Rough figures, taken from calculations and perturbed at random

Within approximate HSE06, the S_O-Y_Hf associate in monoclinic HfO₂ (remark: a level of S_O–Y_Hf may be missing) is found to have a binding energy for (S_O–Y_Hf)′ from S_O× + Y_Hf′ (positive = bound) of 0.16 eV.